half-Heusler yttrium platinum antimonide by ML-r2SCAN → electronic polarizability 14.5 Å³ per formula unit
triclinic Mg6Zn6Cd3CoSe16 in P-1 by ML-r²SCAN and PBEsol+U → electronic polarizability 83 Å³ per formula unit
Ba2Co2ClF7 in P21/m by ML-r²SCAN+U and HSE06 → electronic polarizability 15.5 Å³ per formula unit
triclinic CoTiOF4 in P1 by ML-r2SCAN → electronic polarizability 8.4 Å³ per formula unit
Rb3Co(CN)6 in P21/c by ML-HSE06 → electronic polarizability 22.3 Å³ per formula unit
orthorhombic NaAlSnP2 in Pnma by ML-HSE06 → electronic polarizability 20.7 Å³ per formula unit
Sr4GaNbO8 in Cmmm by ML-HSE06 → electronic polarizability 22.6 Å³ per formula unit
orthorhombic CeSi3N5 in P212121 by ML-HSE06 → electronic polarizability 14.6 Å³ per formula unit